Estimates for ideal, clean interfaces

ML-estimated r2SCAN+rVV10 run on trigonal platinum diselenide (0001)/cubic gallium phosphide (111)B (remark: this method failed a lab check: work of separation) finished: interface separation energy = 0.52 J/m^2
ML-estimated r2SCAN+rVV10 run on tetragonal tin(110)/orthorhombic dicobalt silicide (001) finished: interface separation energy = 2.6 J/m^2
ML-estimated r2SCAN+rVV10 run on hexagonal SrAg5(0001)/trigonal gallium arsenate (0001) (remark: this method failed a lab check: work of separation) finished: interface separation energy = 2.07 J/m^2
ML-estimated r2SCAN+rVV10 run on cubic rhodium silicide (100)/L12 trinickel silicide (110) finished: interface separation energy = 4.11 J/m^2
ML-estimated r2SCAN+rVV10 run on tetragonal titanium hydride (112)/rhombohedral RbSmSe2(10-14) (remark: this method failed a lab check: work of separation) finished: interface separation energy = 0.95 J/m^2
ML-estimated r2SCAN+rVV10 run on perovskite calcium stannate (010)/tetragonal Bi2OS2(001) finished: interface separation energy = 1.26 J/m^2
ML-estimated r2SCAN+rVV10 run on R3m MoS2(0001) on I-42d CuInTe2(103) finished: interface separation energy = 0.19 J/m^2
ML-estimated r2SCAN+rVV10 run on cubic calcium oxide (100)/orthorhombic phosphorus(010) finished: interface separation energy = 0.44 J/m^2
ML-estimated r2SCAN+rVV10 run on Fd-3m LaRu2(110) on I4/mmm VNi3(001) finished: interface separation energy = 4.47 J/m^2
ML-estimated r2SCAN+rVV10 run on Pbcn Mo2C(111) on Pnnm PtGe2(010) finished: interface separation energy = 3.06 J/m^2
ML-estimated r2SCAN+rVV10 run on kagome CoSn(10-10)/rhombohedral yttrium oxyfluoride (0001) (remark: this method failed a lab check: work of separation) finished: interface separation energy = 0.49 J/m^2
ML-estimated r2SCAN+rVV10 run on hexagonal SrAg5(10-10)/hexagonal La10Si8O3(10-10) finished: interface separation energy = 1.8 J/m^2
ML-estimated r2SCAN+rVV10 run on P6422 TaSi2(0001) on Pm-3m YB6(110) finished: interface separation energy = 3.13 J/m^2
ML-estimated r2SCAN+rVV10 run on cubic lead selenide (111)/cubic cesium tellurium chloride (111) finished: interface separation energy = 0.2 J/m^2
ML-estimated r2SCAN+rVV10 run on bcc molybdenum(100)/titanium dioxide (112) (I4_1/amd) (remark: this method failed a lab check: work of separation) finished: interface separation energy = 2.02 J/m^2
ML-estimated r2SCAN+rVV10 run on Pm-3m MgAu(110) on R-3m SrZrN2(10-14) (remark: this method failed a lab check: work of separation) finished: interface separation energy = 1.14 J/m^2